crystal  symmetry  theory  remark  result
Co₄Al₅Sc  C2/m  ML-r²SCAN  -  ωp 2.75 eV
a-Te–Se (30 at.% Te and 70 at.% Se)  -  ML-r2SCAN+rVV10  a learned potential made the glass  Young's modulus E 14.7 GPa